Estimated by a model fitted to DFT

cubic LuRh2(100)/W(111) [Pm-3n] / ML-estimated r2SCAN+rVV10 / interfacial work of separation 5.29 J/m²
rhombohedral PtCoO2(11-20)/hexagonal Be(0001) / ML-estimated r2SCAN+rVV10 / interfacial work of separation 3.08 J/m²
rhombohedral ZnTiO3(0001)/cubic PbS(111) / ML-estimated r2SCAN+rVV10 / interfacial work of separation 0.72 J/m²
cubic TiC(100)/tetragonal AgInS2(101) / ML-estimated r2SCAN+rVV10 (remark: this method failed a lab check: work of separation) / interfacial work of separation 0.88 J/m²
hexagonal Pt2B(0001)/hexagonal LaZn5(0001) / ML-estimated r2SCAN+rVV10 / interfacial work of separation 3.87 J/m²
R-3c CaCO3(10-11) on Pbcn CaNb2O6(100) / ML-estimated r2SCAN+rVV10 / interfacial work of separation 1.21 J/m²
cubic Ca4Al6O13(100)/tetragonal Sr2TiO4(001) / ML-estimated r2SCAN+rVV10 / interfacial work of separation 1.37 J/m²
P21/c Co2Al9(001) on P-3m1 SrMg2As2(10-11) / ML-estimated r2SCAN+rVV10 (remark: this method failed a lab check: work of separation) / interfacial work of separation 1.23 J/m²
cubic ZnCr2O4(100)/tetragonal AlInP2(100) [zincblende (110)] / ML-estimated r2SCAN+rVV10 / interfacial work of separation 2.09 J/m²
cubic NdPdBi(110)/cubic KBr(100) / ML-estimated r2SCAN+rVV10 / interfacial work of separation 0.47 J/m²
tetragonal Ti4O5(100)/orthorhombic InS(010) / ML-estimated r2SCAN+rVV10 (remark: this method failed a lab check: work of separation) / interfacial work of separation 2.13 J/m²
cubic Nb(110)/cubic SrN2O6(110) / ML-estimated r2SCAN+rVV10 (remark: this method failed a lab check: work of separation) / interfacial work of separation 3.03 J/m²